ML-r²SCAN+rVV10 predicts that Ti2SeS6 (space group #12) has a CBM effective mass of 0.70 m_e.
ML-r²SCAN+rVV10 with HSE06 band edges gives B on Si's site in AlSiTe3 (space group P-31m) (in the growth that favours it most) (remark: further charges may be stable) a defect formation energy at mid-gap of 0.97 eV.
ML-GW (G0W0 from r²SCAN) predicts that Mg2MoO5 (space group I4/mmm) has a predicted E_g of 4.07 eV.
ML-r²SCAN gives Pb and Te on each other's sites in PbTe3 (space group I4/mmm) (charge: 0) a total energy change on exchanging the positions of two nearby atoms of 0.46 eV.
ML-r²SCAN gives thorium tin oxide (Th2SnO5) (space group #129) a B_0 of 85 GPa.
ML-r²SCAN+D3 gives amorphous Ge39As20S41 (remark: a learned potential made the glass) a predicted E_g (without band tails) of 1.54 eV.
ML-r²SCAN predicts that the (2 2 1) surface plane of strontium copper oxide (SrCu4O4) (space group #125) has an E_vac − E_F of 4.57 eV.
ML-r²SCAN+rVV10 predicts that C6H6N2OS2 (space group #4) has a hole effective mass m_h* of 5.9 m_e.